# Learned estimates of DFT results (not calculations)

When In12Ru6Bi (Im-3) is calculated with ML-r2SCAN, the bulk modulus is 101 GPa.
We ran ML-r2SCAN on Sc8C7N (Fm-3m) and found that its bulk modulus is 170 GPa.
We ran ML-r2SCAN on W4Tc (R-3m) and found that its bulk modulus is 322 GPa.
When Zr2Ti6Ru3PtO4 (P4/m) is calculated with ML-r2SCAN, the bulk modulus is 213 GPa.
We ran ML-r2SCAN on MnTiV4 (F-43m) and found that its bulk modulus is 152 GPa.
When SrNp(VO4)2 (C2/c) is calculated with ML-r2SCAN, the bulk modulus is 79 GPa.
When Cr3Fe4Sb4 (P4mm) is calculated with ML-r2SCAN, the bulk modulus is 67 GPa.
We ran ML-r2SCAN on TlPd4Se2Br4 (P-42m) and found that its bulk modulus is 29.9 GPa.
We ran ML-r2SCAN on RbSrInO3 (Pmc21) and found that its bulk modulus is 65 GPa.
We ran ML-r2SCAN on Ca2Zn3Al4 (C2/m) and found that its bulk modulus is 61 GPa.
We ran ML-PBEsol on Y10Al9Zn3Ru (I-42m) and found that its bulk modulus is 73 GPa.
When TbCoSi2 (Cmcm) is calculated with ML-r2SCAN, the bulk modulus is 133 GPa.
We ran ML-r2SCAN on YNbGa2Ni4Ir3 (P4/mmm) and found that its bulk modulus is 200 GPa.
When Hf2TiPd4Sb4 (I-42m) is calculated with ML-r2SCAN, the bulk modulus is 114 GPa.
We ran ML-r²SCAN+rVV10 on C7H7N3O (P21/c) and found that its bulk modulus is 14.6 GPa.
When Li2MnGeSe4 (Pc) is calculated with ML-r2SCAN, the bulk modulus is 34.0 GPa.
When Sr6IrIn2 (P21/c) is calculated with ML-r2SCAN, the bulk modulus is 21.0 GPa.
We ran ML-r2SCAN on La8CoNi2Rh (I-43m) and found that its bulk modulus is 41.5 GPa.
When Co2Ni2Pt3 (I4/mmm) is calculated with ML-r2SCAN, the bulk modulus is 231 GPa.
When VSi4 (I41/amd) is calculated with ML-r2SCAN, the bulk modulus is 133 GPa.
We ran ML-PBEsol on Sr2Pd3 (P-1) and found that its bulk modulus is 65 GPa.
When MoP2Se (Pbca) is calculated with ML-r2SCAN, the bulk modulus is 65 GPa.
When Ni3V2O6 (P-1) is calculated with ML-r²SCAN+U, the bulk modulus is 187 GPa.
We ran ML-r²SCAN+rVV10 on Al2In3Ga4Sb9 (Cmc21) and found that its bulk modulus is 51.3 GPa.